Rough figures, taken from calculations and perturbed at random

monoclinic HfO2 in P21/c, S substituting for O adjacent to Sn substituting for Hf by approximate HSE06 (remark: a level of S_O–Sn_Hf may be missing) -> ε(0/-2) above the valence band maximum 4.76 eV